| crystal | symmetry | case | theory | result |
|---|---|---|---|---|
| Y3Co2Ge7 | Cmmm | (010) surface plane | ML-RPBE | OH adsorption energy using the revised PBE functional of Hammer, Hansen and Nørskov -1.1 eV |
| La2RuRh3 | P63/mmc | (10-12) surface plane | ML-RPBE | COOH adsorption energy using the revised PBE functional of Hammer, Hansen and Nørskov -1.9 eV |
| Y2Mn3FeGe4 | P-4m2 | (112) surface plane | ML-RPBE | DFT (RPBE) adsorption energy for H* -0.5 eV |
| Y5Te4 | I4/m | (110) surface plane | ML-RPBE | DFT (RPBE) adsorption energy for O* -2.7 eV |
| CoSnSb | P21/c | (100) surface | ML-RPBE | OH adsorption energy using the revised PBE functional of Hammer, Hansen and Nørskov 0.3 eV |
| PdCu2Ag | P4/mmm | (100) surface | an ML model of the study of adsorption in HSE06 (starting from r2SCAN's structures) | hybrid-DFT (HSE06) adsorption energy for *H -0.3 eV |
| CaCo2N2 | I4/mmm | (001) surface plane | ML-RPBE | DFT (RPBE) adsorption energy for H* -0.2 eV |
| FeCo5 | Cmmm | (100) surface | ML-r2SCAN meta-GGA | oxygen adsorption energy calculated with the r²SCAN functional -0.6 eV |
| La5CuGa4 | P4/mmm | (100) surface plane | ML-r2SCAN meta-GGA | E_ads of NH2 (r2SCAN) -1.4 eV |
| Hf7B4C4 | Immm | (123) surface plane | ML-RPBE | CO adsorption energy using the revised PBE functional of Hammer, Hansen and Nørskov -2.1 eV |
| TiRh2 | Cmcm | (110) surface plane | ML-RPBE | DFT (RPBE) adsorption energy for H* -0.5 eV |
| V5Mo4Cr | P4/mmm | (001) surface | ML-RPBE | DFT (RPBE) adsorption energy for S* -3.2 eV |
| TaSi | P4/nmm | (001) surface plane | ML-r2SCAN meta-GGA | carbon adsorption energy calculated with the r²SCAN functional 2.3 eV |
| YCu2Ge2 | I4/mmm | (103) surface plane | ML-r2SCAN meta-GGA | fluorine adsorption energy calculated with the r²SCAN functional -1.7 eV |
| CuAsPo | Pbcn | (010) surface | ML-r2SCAN meta-GGA | hydrogen adsorption energy calculated with the r²SCAN functional 0.2 eV |
| KPt4Al | Cmmm | (010) surface plane | ML-r2SCAN meta-GGA | hydrogen adsorption energy calculated with the r²SCAN functional -0.5 eV |
| Tc3PdSi8 | P2/m | (001) surface plane | ML-RPBE | OH adsorption energy using the revised PBE functional of Hammer, Hansen and Nørskov -0.4 eV |
| AcAlSi5Ag12Pt | P4mm | (113) surface plane | an ML model of the study of adsorption in HSE06+D4 (starting from r2SCAN's structures) | energy of adsorption of oxygen from D4-corrected HSE06 -1.1 eV |
| DyCuIn | P-62m | (11-21) surface | an ML model of the study of adsorption in HSE06+D4 (starting from r2SCAN's structures) | energy of adsorption of hydrogen from D4-corrected HSE06 -1.1 eV |
| TaNi9Ge2 | P4/mmm | (111) surface plane | ML-RPBE | OH adsorption energy using the revised PBE functional of Hammer, Hansen and Nørskov -0.9 eV |
| ScMnC2 | P4/nmm | (112) surface plane | an ML model of the study of adsorption in HSE06+D4 (starting from r2SCAN's structures) | CO adsorption energy (HSE06+D4) -1.8 eV |
| MgAl2S4 | P21/c | (11-3) surface | ML-r2SCAN meta-GGA | E_ads of CO (r2SCAN) -0.6 eV |
| Ta5V3BC6 | P-6 | (10-10) surface | ML-RPBE | CO adsorption energy using the revised PBE functional of Hammer, Hansen and Nørskov -1.7 eV |
| Y2NiIr2 | Immm | (001) surface plane | ML-RPBE | CO adsorption energy using the revised PBE functional of Hammer, Hansen and Nørskov -1.9 eV |
| Pt2NbGe | Pmma | (100) surface plane | ML-RPBE | DFT (RPBE) adsorption energy for S* -1.6 eV |
| CaHf4N5 | R-3m | (01-12) surface | an ML model of the study of adsorption in HSE06+D4 (starting from r2SCAN+rVV10's structures) | COOH adsorption energy (HSE06+D4) -2.2 eV |
| manganese silicide | P6/mmm | (0001) surface plane | an ML model of the study of adsorption in HSE06 (starting from r2SCAN's structures) | hybrid-DFT (HSE06) adsorption energy for *H -0.9 eV |
| Sc5Ta2N8 | Immm | (110) surface plane | ML-r2SCAN meta-GGA | E_ads of NO (r2SCAN) -0.4 eV |
| C3H4BrN3O3Pb | Pna21 | (010) surface plane | ML-RPBE | DFT (RPBE) adsorption energy for H* 1.0 eV |
| Sc4SiN3 | P21/m | (103) surface plane | ML-RPBE | NH2 adsorption energy using the revised PBE functional of Hammer, Hansen and Nørskov -1.1 eV |
| Lu4BaS4 | I-42m | (001) surface plane | ML-RPBE | DFT (RPBE) adsorption energy for H* -0.6 eV |
| KAu3Si3 | Pmmn | (001) surface | an ML model of the study of adsorption in HSE06+D4 (starting from r2SCAN's structures) | energy of adsorption of hydrogen from D4-corrected HSE06 -0.4 eV |